Estimates for ideal, clean interfaces

surrogate r²SCAN+rVV10 run on Fm-3m YH2(111) on R-3m LaCuO2(01-12) (remark: this method failed a lab check: work of separation) finished: work of separation per unit area = 1.28 J/m2
surrogate r²SCAN+rVV10 run on Ta2GaC(0001) with an AcH2(110) overlayer finished: work of separation per unit area = 1.67 J/m2
surrogate r²SCAN+rVV10 run on Nb3Si2(100) with a Ti5Si4(001) overlayer finished: work of separation per unit area = 4.62 J/m2
surrogate r²SCAN+rVV10 run on Ba2ZnBi2(010) with a Cu(110) overlayer (remark: this method failed a lab check: work of separation) finished: work of separation per unit area = 1.36 J/m2